Properties predicted by machine learning for materials that may not exist (not simulated directly):

When BaSr3Al12Ni4 (space group Cm) is calculated with ML-DFT-PBEsol, the K_0 is 65 GPa. We ran ML-DFT-r2SCAN on V₄SbSe₈ (space group No. 216) and found that its K_0 is 53 GPa. When Ca₂CrRe₂O₁₂ (space group No. 60) is calculated with ML-DFT-r2SCAN, the K_0 is 24.6 GPa. We ran ML-DFT-r2SCAN on BeAlAsTe (space group No. 160) and found that its K_0 is 66 GPa. When MnBi₄Al₃ (space group No. 139) is calculated with ML-DFT-r2SCAN, the K_0 is 48.6 GPa. We ran ML-DFT-r2SCAN on Li₂VSbO₆ (space group No. 34) and found that its K_0 is 92 GPa. When BaHf₄Pt₂ (space group No. 139) is calculated with ML-DFT-r2SCAN, the K_0 is 82 GPa. When ordered TaIn₀.₁₂₅Ga₀.₈₇₅Te (space group No. 12) is calculated with ML-r²SCAN+rVV10, the K_0 is 51.2 GPa.